| compound | space group | case | method | E_form [eV] |
|---|---|---|---|---|
| Dy3CuGeS7 | P6_3, no. 173 | V_Cu^{×}, Cu-rich growth conditions | ML-r²SCAN+rVV10 | 1.41 |
| TaTeO5 | P1 | neutral Te vacancy, Te-rich | ML-r2SCAN meta-GGA | 6.12 |
| ordered ZnTe0.2S0.8 | I-4, no. 82 | V_S^{×}, S-rich growth conditions | ML-r²SCAN+D4 | 3.93 |
| LuSr | Pm-3m, no. 221 | V_Sr^{×}, Sr-rich growth conditions | ML-r2SCAN meta-GGA | 1.30 |
| CaGe2As2 | I4/mmm, no. 139 | V_Ca^{×}, Ca-rich growth conditions | ML-r2SCAN meta-GGA | 2.83 |
| TaNb3In2C2 | P3m1, no. 156 | V_Ta^{×}, Ta-rich growth conditions | ML-r2SCAN meta-GGA | 2.62 |
| Y5Ge2I12 | C2/m, no. 12 | V_Y^{×}, Y-rich growth conditions | ML-r2SCAN meta-GGA | 1.82 |
| Ca4Ti3SnSi4O20 | P-1, no. 2 | V_Si^{×}, Si-rich growth conditions | ML-r2SCAN meta-GGA | 12.65 |
| InHf5S8 | C2/m, no. 12 | V_S^{×}, S-rich growth conditions | ML-r²SCAN+rVV10 | 4.09 |
| SrMgHf2S6 | C2/m, no. 12 | V_S^{×}, S-rich growth conditions | ML-r2SCAN meta-GGA | 4.51 |
| TlAgZn14S16 | P3m1, no. 156 | V_Tl^{×}, Tl-rich growth conditions | ML-HSE06 hybrid DFT | 2.25 |
| In2Ti6Mg7 | P63/mmc | neutral In vacancy, In-rich | ML-r2SCAN meta-GGA | 2.25 |
| K2AsS3 | C2/m | neutral S vacancy, S-rich | ML-r2SCAN meta-GGA | 0.68 |
| Ba8Zr3Sb4O24 | Cmmm, no. 65 | V_Ba^{×}, Ba-rich growth conditions | ML-r2SCAN meta-GGA | 9.55 |
| Lu2IO2 | I4/mmm, no. 139 | V_I^{×}, I-rich growth conditions | ML-r2SCAN meta-GGA | 3.15 |
| K11Cd2Sb5 | P-1, no. 2 | V_Sb^{×}, Sb-rich growth conditions | ML-r²SCAN+rVV10 | 2.45 |
| Ta2SbN2 | I4/mmm, no. 139 | V_N^{×}, N-rich growth conditions | ML-r2SCAN meta-GGA | 2.90 |
| LiBiSe2 | R-3m | neutral Se vacancy, Se-rich | ML-r²SCAN+rVV10 | 2.11 |
| SrPb3 | Pm-3m | neutral Pb vacancy, Pb-rich | ML-r2SCAN meta-GGA | 0.74 |
| Lu5Ir3 | P6_3/mcm, no. 193 | V_Lu^{×}, Lu-rich growth conditions | ML-r2SCAN meta-GGA | 2.27 |
| BaAg2S4 | P21/m | neutral S vacancy, S-rich | ML-r2SCAN meta-GGA | 0.39 |
| BaPtIn4 | Pmma, no. 51 | V_Ba^{×}, Ba-rich growth conditions | ML-r2SCAN meta-GGA | 2.69 |
| EuNiO(VO4) | P-1, no. 2 | Vac_O^{×}, O-rich growth conditions | ML-r2SCAN meta-GGA | 2.81 |
| Be2AlPN4 | I-4, no. 82 | V_N^{×}, N-rich growth conditions | ML-r2SCAN meta-GGA | 5.27 |